At the ML-r2SCAN level, Mo₄TaTi in Pc shows a bulk elastic modulus of 233 GPa.
At the ML-r2SCAN level, Fe₆O₁₂W in R-3 shows a bulk elastic modulus of 197 GPa.
According to ML-r2SCAN, AgF₃Zn₃ in C2/m has a bulk elastic modulus of 64 GPa.
At the ML-r2SCAN level, F₅In₃La₁₈N₁₀ in P4/nmm shows a bulk elastic modulus of 90 GPa.
At the ML-r2SCAN level, Co₅Nb₃RuSi₃Ta₃ in Cm shows a bulk elastic modulus of 237 GPa.
At the ML-r2SCAN level, Ir₄Ni₅Si₄ in I4/m shows a bulk elastic modulus of 251 GPa.
At the ML-r2SCAN level, Hf₂LaSn in Cmcm shows a bulk elastic modulus of 74 GPa.
At the ML-r2SCAN level, Ru₄Sc₃Sn in C2/m shows a bulk elastic modulus of 168 GPa.